compound  functional  remark  work per unit area to separate the interface into two free surfaces [J m⁻²]
Fm$\bar{3}$m KH (100) on Cmcm ZrGe$_{2}$ (010), coincidence cell 2  ML-r²SCAN+rVV10  this method failed a lab check  1.1
Pm-3m ThRh3(111) on Imma SiB3(110)  ML-r²SCAN+rVV10  this method failed a lab check  3.7
I4/mmm ZrH$_{2}$ (101) on Fm$\bar{3}$m TaC (100)  ML-r²SCAN+rVV10  this method failed a lab check  2.4
Fm$\bar{3}$m ErSb (100) on P2$_{1}$/m Ta$_{2}$Se$_{3}$ (10$\bar{1}$)  ML-r²SCAN+rVV10  this method failed a lab check  0.5
I4/mmm OsAl$_{2}$ (001) on P4$_{2}$/mnm SnO$_{2}$ (100)  ML-r²SCAN+rVV10  this method failed a lab check  3.4
Cmcm YSi (111) on R$\bar{3}$m Sb (0001)  ML-r²SCAN+rVV10  this method failed a lab check  0.9
P4/nmm PrOBr (001) on F$\bar{4}$3m BP (110)  ML-r²SCAN+rVV10  this method failed a lab check  0.2
P2$_{1}$/c ZnAs$_{2}$ (100) on P4/mbm KAlF$_{4}$ (001)  ML-r²SCAN+rVV10  this method failed a lab check  0.2
Fm$\bar{3}$m SrSe (100) on P4$_{2}$/mnm Ti$_{2}$N (110)  ML-r²SCAN+rVV10  this method failed a lab check  1.5
Fm$\bar{3}$m Mg$_{2}$Sn (111) on P6$_{3}$mc ZnO (10$\bar{1}$0)  ML-r²SCAN+rVV10  this method failed a lab check  1.4
Fd-3m ScNi2(110) on Im-3m Mo(100)  ML-r²SCAN+rVV10  this method failed a lab check  4.5
Pbcm CaNb$_{2}$O$_{4}$ (100) on P4mm BaThSe$_{3}$ (100)  ML-r²SCAN+rVV10  this method failed a lab check  1.0
P4/mcc TaTe4(100) on Cmce P(010)  ML-r²SCAN+rVV10  this method failed a lab check  0.3
Fm$\bar{3}$m La (111) on Pnma Nb$_{2}$C (201)  ML-r²SCAN+rVV10  this method failed a lab check  2.9
I4/mcm CuAl$_{2}$ (110) on P6$_{3}$mc GaN (10$\bar{1}$0)  ML-r²SCAN+rVV10  this method failed a lab check  2.3
Pm$\bar{3}$m RbMnF$_{3}$ (100) on C2/m Ni$_{3}$Sn$_{4}$ (001)  ML-r²SCAN+rVV10  this method failed a lab check  0.8